None of the values below was calculated or measured; each is a machine-learned estimate of what the named method would yield. Some random noise has been added.

The Eb (energy released on pairing) for neutral defects for V_N–Znᵢ in β-Si₃N₄ (P6₃/m, hexagonal), according to surrogate HSE06 hybrid DFT, is about 3.1 eV.
Within surrogate HSE06 hybrid DFT, the binding energy Eb (neutral defects, energy released on pairing) for a Br-on-As substitution paired with an interstitial N atom in AlAs (aluminum arsenide) comes to about 2.2 eV.
Going by surrogate HSE06 hybrid DFT, the complex binding energy for neutral defects (positive means attraction) for a bismuth dopant on an oxygen site complexed with an arsenic dopant on an oxygen site in α-quartz GeO2 (P3121, No. 152) should be 0.7 eV.
Going by surrogate HSE06 hybrid DFT, the E_bind (neutral defects, positive = bound) for a Cu-on-B substitution next to a vacant As site in zinc blende BAs should be about 2.58 eV.
The surrogate HSE06 hybrid DFT data give the binding energy (positive if they attract) (between neutral defects) for Si on Zn's site next to interstitial Nb in ZnTe (F-43m) as 1.2 eV.
